Fe-Co-B glass (7 at.% Co and 6 at.% B, balance Fe) was studied in ML-DFT (r2SCAN) (remark: a learned potential made the glass; the modulus is about 15% above a fully relaxed glass's), where its Young's modulus equals 151 GPa.

amorphous La-Ca-B-O (cation ratio La:Ca:B = 85:10:5) was studied in ML-r2SCAN+rVV10 (remark: a learned potential made the glass), where its Young's modulus equals 74 GPa.

Within ML-r2SCAN+rVV10, amorphous SiB₀.₅₆₈C₀.₄₇₇N₀.₂₂₇ (2.683 g/cm3) (remark: a learned potential made the glass) is found to have a Young's modulus of 223 GPa.

Within ML-r2SCAN+rVV10, amorphous Sr₁₇Si₁₁Y₉.₈Hf₄.₇O₄₆.₆N₁₀.₉ (remark: a learned potential made the glass) is found to have a Young's modulus of 82 GPa.

amorphous Si79Sr21 oxynitride with 59% N was studied in ML-r2SCAN+rVV10 (remark: a learned potential made the glass), where its Young's modulus equals 127 GPa.

Within ML-r2SCAN+rVV10, amorphous P51S49 oxide (remark: a learned potential made the glass) is found to have a Young's modulus of 47.5 GPa.

amorphous Se-Te-As (35 at.% Te and 25 at.% As, balance Se) was studied in ML-r2SCAN+rVV10 (remark: a learned potential made the glass), where its Young's modulus equals 16.4 GPa.

amorphous SiB₀.₃₁₆ (2.550 g/cm3) was studied in ML-r2SCAN+rVV10 (remark: a learned potential made the glass), where its Young's modulus equals 143 GPa.

Within ML-r2SCAN+rVV10, amorphous Si63Ni32Ti5 oxide (remark: a learned potential made the glass) is found to have a Young's modulus of 68 GPa.

Within ML-r2SCAN+rVV10, amorphous Si88Y12 oxynitride with 50% N (remark: a learned potential made the glass) is found to have a Young's modulus of 151 GPa.

Within ML-r2SCAN+rVV10, amorphous Al59Ba31Ca10 oxynitride with 38% N (remark: a learned potential made the glass) is found to have a Young's modulus of 86 GPa.

amorphous Al29Sb21Sn7Te43 was studied in ML-r2SCAN+rVV10 (remark: a learned potential made the glass), where its Young's modulus equals 32.8 GPa.

Within ML-r2SCAN+rVV10, amorphous Se-Te-Ge-Sb (30 at.% Te, 17 at.% Ge and 10 at.% Sb, balance Se) (remark: a learned potential made the glass) is found to have a Young's modulus of 17.0 GPa.

amorphous titanium tantalum niobium oxide (Ti₀.₅₅Ta₀.₂₅Nb₀.₂O₂.₂₂₅) was studied in ML-r2SCAN+rVV10 (remark: a learned potential made the glass), where its Young's modulus equals 101 GPa.

Zr-B-Sn glass (32 at.% B and 3 at.% Sn, balance Zr) was studied in ML-DFT (r2SCAN) (remark: a learned potential made the glass; the modulus is about 15% above a fully relaxed glass's), where its Young's modulus equals 115 GPa.

Within ML-r2SCAN+rVV10, amorphous Ge-Sb (47 at.% Sb, balance Ge) (remark: a learned potential made the glass) is found to have a Young's modulus of 48.6 GPa.

Within ML-r2SCAN+rVV10, amorphous Sn69As13Se18 (remark: a learned potential made the glass) is found to have a Young's modulus of 40.0 GPa.

Within ML-r2SCAN+rVV10, a-Ge$_{0.53}$In$_{0.24}$Ga$_{0.23}$O$_{1.77}$ (remark: a learned potential made the glass) is found to have a Young's modulus of 84 GPa.

amorphous Zr87B13 oxynitride with 5% N was studied in ML-r2SCAN+rVV10 (remark: a learned potential made the glass), where its Young's modulus equals 134 GPa.

amorphous Se-As-Sn (34 at.% As and 21 at.% Sn, balance Se) was studied in ML-r2SCAN+rVV10 (remark: a learned potential made the glass), where its Young's modulus equals 22.3 GPa.

amorphous bismuth tungsten oxide (Bi₀.₆₆W₀.₃₄O₂.₀₁) was studied in ML-r2SCAN+rVV10 (remark: a learned potential made the glass), where its Young's modulus equals 41.6 GPa.

amorphous Al47Mo45Zr8 oxide was studied in ML-r2SCAN+rVV10 (remark: a learned potential made the glass), where its Young's modulus equals 75 GPa.

Within ML-r2SCAN+rVV10, amorphous Al-Hf-Ba-O (cation ratio Al:Hf:Ba = 79:13:8) (remark: a learned potential made the glass) is found to have a Young's modulus of 133 GPa.

amorphous silicon phosphorus zinc lanthanum oxide (Si₀.₄P₀.₃₃Zn₀.₂La₀.₀₇O₁.₉₃) was studied in ML-r2SCAN+rVV10 (remark: a learned potential made the glass), where its Young's modulus equals 57 GPa.